## Zr3GaNi2 intermetallic (space group No. 227)
ML-r²SCAN results
estimated E_gap: 0.00 eV

## KCuO2 (010)/P (010) heterostructure
ML-r2SCAN+rVV10 with HSE06 band edges results
Ev(film) - Ev(substrate): -1.07 eV